Machine-learning estimates for real and hypothetical materials:

B3IrNb4Pt4Ru (I-4c2)
functional: ML-DFT-r2SCAN
ε2^inter(3 eV): 23.7

CeTh3Ga3Cu4Pd (P-43n)
functional: ML-DFT-r2SCAN
mean ε2 over 800–2500 nm (interband only, no Drude term): 44.3

InxGa1−xAs (x = 0.9375)/AlAs1−xSbx (x = 0.875) heterojunction (substrate: In0.875Al0.125As(001))
functional: ML-HSE06+SOC
predicted Eg(AlAs0.125Sb0.875): 1.43 eV

CaF6NiZn (P4_2nm)
functional: ML-r2SCAN+U and HSE06
total integrated IR intensity: 2187 km/mol